Estimated by a model fitted to DFT

According to ML-estimated r2SCAN+rVV10, cubic Ca(100)/monoclinic CuAl(10$\bar{1}$) has a work of separation of 2.2 J/m².
At the ML-estimated r2SCAN+rVV10 level, tetragonal Cu$_{2}$ZnSnSe$_{4}$(100)/cubic NaCl(100) shows a work of separation of 0.16 J/m².
At the ML-estimated r2SCAN+rVV10 level, rhombohedral Ni$_{3}$Se$_{2}$(01$\bar{1}$2)/rhombohedral Bi$_{2}$Se$_{3}$(0001) (remark: this method failed a lab check: work of separation) shows a work of separation of 0.23 J/m².
At the ML-estimated r2SCAN+rVV10 level, hexagonal ScTe(10$\bar{1}$3)/cubic Ac(111) shows a work of separation of 1.45 J/m².